Every entry in this file is a machine-learned estimate of what the listed functional would return, not a calculated or measured result. Some random noise has been added.

With surrogate r2SCAN, the relaxed work of separation for the Ir(001)/RuB2(110) junction incorporating an amount of fluorine equivalent to 0.42 ML (remark: not checked against measurements) is about 0.6 J/m2.
Note that the surrogate r2SCAN+rVV10 work of separation (relaxed, with the impurity staying on whichever surface gives the lower energy) for an overlayer of Ag(001) on rock salt-structured TaN(110) with 11.0 atoms of boron per square nanometre at the buried interface (remark: this method has passed no lab check, and failed one on pairs that react) is 2.1 J/m2.
Applied to the interface between Ta(110) and YAlO3(100) containing a sheet density of 9.2e14 oxygen atoms per cm² (remark: this method failed a lab check: a work of adhesion's change between two substrates), surrogate r2SCAN+rVV10 gives the relaxed separation work (lower of the values for leaving the impurity on the film or on the substrate) as 1.52 J/m2.
According to surrogate r2SCAN, the relaxed work of adhesion for the Pt(111)-on-B-terminated TiB2(0001) interface carrying 7.2e14 atoms/cm² of nitrogen (remark: not checked against measurements) equals 2.0 J/m2.
Here the impurity-modified work of separation for Al(111) in contact with Ti-terminated Ti5Si3(0001) across an interface containing 0.29 ML of boron (remark: this method has passed no lab check, and failed one on pairs that react) is given by surrogate r2SCAN+rVV10 as 2.65 J/m2.
Density functional theory with surrogate r2SCAN puts the separation energy per unit area (after relaxation, impurity kept on the side that minimizes the energy) for Al-terminated AlB2(0001) covered first with boron at 5.5 atoms per nm² and then with Cd(0001) (remark: not checked against measurements) at 0.3 J/m2.
We report the surrogate r2SCAN+rVV10 impurity-modified work of separation for Sn(100)/MoN(0001) with 7.0e14 atoms/cm² of aluminum between film and substrate (remark: this method has passed no lab check, and failed one on pairs that react) as 1.5 J/m2.
Next is a layer of Cd(0001) on a substrate of HfC(001) with zirconium at a dose of 1.0e15 cm^-2 sandwiched between them (remark: not checked against measurements), where surrogate r2SCAN puts the film-substrate work of separation (including relaxation, with the impurity remaining on the surface where it is more stable) at about 2.5 J/m2.
If you need the relaxed separation energy per unit area for Al-terminated AlB2(0001) covered first with chlorine at a dose of 8.6e14 cm^-2 and then with Al(001) (remark: not checked against measurements), surrogate r2SCAN gives about 0.13 J/m2.
